Machine-learning estimates, not calculations

Calculations on Fm-3m K2SnCl6(110) deposited on Pnma Bi2S3(100) with ML-predicted r2SCAN+rVV10 yield a work of separation W_sep of 0.2 J m⁻².